Approximate values from a learned model for known or invented materials (not first-principles results)

We ran ML-r2SCAN+rVV10 with HSE06 band edges on cubic InSb(111)A covered by tetragonal La2O2Te(102) and found that its VBO (La2O2Te relative to InSb) is -1.01 eV.
When orthorhombic Rb2PtS2(011) covered by rhombohedral InSe(0001) is calculated with ML-r2SCAN+rVV10 with HSE06 band edges, the VBO (InSe relative to Rb2PtS2) is -0.95 eV.
When Pm-3m Ca3SnO(110) on P63mc PbI2(0001) [4H polytype] is calculated with ML-r2SCAN+rVV10 with HSE06 band edges, the VBO (Ca3SnO relative to PbI2) is 2.71 eV.
We ran ML-r2SCAN+rVV10 with HSE06 band edges on orthorhombic CsPbBr3(010) covered by orthorhombic SrBi2Ta2O9(100), coincidence cell 2 and found that its VBO (SrBi2Ta2O9 relative to CsPbBr3) is -2.51 eV.
We ran ML-r2SCAN+rVV10 with HSE06 band edges on orthorhombic ZnAs(100) covered by rhombohedral InF3(0001) and found that its VBO (InF3 relative to ZnAs) is -5.58 eV.
We ran ML-r2SCAN+rVV10 with HSE06 band edges on hexagonal WSe2(0001) covered by cubic Rb3AuO(110), coincidence cell 2 and found that its VBO (Rb3AuO relative to WSe2) is 0.70 eV.
We ran ML-r2SCAN+rVV10 with HSE06 band edges on cubic GaAs(100) covered by hexagonal ZnO(10-10) and found that its VBO (ZnO relative to GaAs) is -2.12 eV.
We ran ML-r2SCAN+rVV10 with HSE06 band edges on Amm2 BaTiO3(100) on P63/mmc BN(0001) and found that its VBO (BaTiO3 relative to BN) is -0.52 eV.
When Pnma MoO3(100) on Cmc21 Sr2Nb2O7(010), fit 2 is calculated with ML-r2SCAN+rVV10 with HSE06 band edges, the VBO (MoO3 relative to Sr2Nb2O7) is -2.03 eV.
We ran ML-r2SCAN+rVV10 with HSE06 band edges on Fm-3m AgCl(100) on P42/mnm TiO2(100) and found that its VBO (AgCl relative to TiO2) is 1.94 eV.
We ran ML-r2SCAN+rVV10 with HSE06 band edges on orthorhombic Sr2Ta2O7(010) covered by cubic BaZrO3(100) and found that its VBO (BaZrO3 relative to Sr2Ta2O7) is 1.19 eV.
When orthorhombic Na3AgO2(001) covered by GaSe(0001) [P63/mmc] is calculated with ML-r2SCAN+rVV10 with HSE06 band edges, the VBO (GaSe relative to Na3AgO2) is -1.26 eV.
When R-3m RbTbS2(10-11) on P-4m2 InGaAs2(112) [zincblende (110)] is calculated with ML-r2SCAN+rVV10 with HSE06 band edges (remark: 4f levels left out), the VBO (RbTbS2 relative to InGaAs2) is -1.43 eV.
We ran ML-r2SCAN+rVV10 with HSE06 band edges on Pnma SrY2O4(001) on P42/mnm SnO2(110), fit 3 and found that its VBO (SrY2O4 relative to SnO2) is 1.13 eV.
When F-43m GaN(110) on Cmc21 ZrGeTe4(010) is calculated with ML-r2SCAN+rVV10 with HSE06 band edges, the VBO (GaN relative to ZrGeTe4) is -1.55 eV.
When tetragonal AgGaS2(101) covered by hexagonal WS2(0001) is calculated with ML-r2SCAN+rVV10 with HSE06 band edges, the VBO (WS2 relative to AgGaS2) is 0.53 eV.